Surrogate-model predictions

According to ML-estimated r2SCAN+rVV10, orthorhombic palladium monosilicide (101) on tetragonal Nb3B2(110) has a work per unit area to separate the interface into two free surfaces of 4 J m⁻².
According to ML-estimated r2SCAN+rVV10, bcc cesium(110) on monoclinic Ta2Se3(10-1) has a work per unit area to separate the interface into two free surfaces of 0.8 J m⁻².
At the ML-estimated r2SCAN+rVV10 level, P6/mmm LaCu2(10-11) on P3121 IrGe4(0001) shows a work per unit area to separate the interface into two free surfaces of 2.6 J m⁻².
At the ML-estimated r2SCAN+rVV10 level, tetragonal niobium arsenide (001) on rhombohedral titanium(III) oxide (0001) shows a work per unit area to separate the interface into two free surfaces of 2.4 J m⁻².
At the ML-estimated r2SCAN+rVV10 level, tetragonal titanium aluminide (001) on A15 tungsten(100) shows a work per unit area to separate the interface into two free surfaces of 5.4 J m⁻².
At the ML-estimated r2SCAN+rVV10 level, nickel(111) on top of YLF(101) (remark: this method failed a lab check: a work of adhesion's change between two substrates) shows a reversible work per unit area to separate the interface into two free surfaces of 0.5 J m⁻².
At the ML-estimated r2SCAN+rVV10 level, FeB-type zirconium monogermanide (010) on fcc copper(100) shows a work per unit area to separate the interface into two free surfaces of 2.7 J m⁻².
At the ML-estimated r2SCAN+rVV10 level, hexagonal cobalt(10-10) on tetragonal tungsten disilicide (101) shows a work per unit area to separate the interface into two free surfaces of 4.1 J m⁻².
According to ML-estimated r2SCAN+rVV10, cubic calcium(111) on tetragonal Ti5Si4(001) has a work per unit area to separate the interface into two free surfaces of 2 J m⁻².
According to ML-estimated r2SCAN+rVV10, orthorhombic CaTi2O4(021) on zircon-type yttrium orthovanadate (100) (remark: this method failed a lab check: work of separation) has a work per unit area to separate the interface into two free surfaces of 2.2 J m⁻².
According to ML-estimated r2SCAN+rVV10, cubic ScPt3(100) on TiAl3-type NbGa3(112) has a work per unit area to separate the interface into two free surfaces of 3.9 J m⁻².
At the ML-estimated r2SCAN+rVV10 level, cubic cobalt monosilicide (110) on face-centered cubic rhodium(100) shows a work per unit area to separate the interface into two free surfaces of 4.4 J m⁻².
According to ML-estimated r2SCAN+rVV10, tetragonal niobium arsenide (101) on trigonal zirconium disulfide (0001) (remark: this method failed a lab check: work of separation) has a work per unit area to separate the interface into two free surfaces of 0.6 J m⁻².
At the ML-estimated r2SCAN+rVV10 level, P-3m1 Sm2O2Se(01-11) on R-3m KLuS2(10-11) shows a work per unit area to separate the interface into two free surfaces of 0.6 J m⁻².
At the ML-estimated r2SCAN+rVV10 level, antifluorite diiridium phosphide (111) on hexagonal YCu5(10-10) shows a work per unit area to separate the interface into two free surfaces of 3.5 J m⁻².
According to ML-estimated r2SCAN+rVV10, cementite-type Cr3C(001) on hexagonal lanthanum(0001) has a work per unit area to separate the interface into two free surfaces of 3.2 J m⁻².